Estimates for ideal, clean interfaces

formula & theory & remark & work of separation W_sep [J m⁻²] \\
\hline
Zr5Ge3(10-10) on a WN(10-10) substrate & surrogate r²SCAN+rVV10 & - & 3.5 \\
Ag(111) on a Co2MnSi(211) substrate & surrogate r²SCAN+rVV10 & - & 2.6 \\
P4/mmm SrNb4O6(001) on F-43m CdTe(100) & surrogate r²SCAN+rVV10 & this method failed a lab check: work of separation & 0.9 \\
YIr2(111) on a TbMg(110) substrate & surrogate r²SCAN+rVV10 & - & 2.9 \\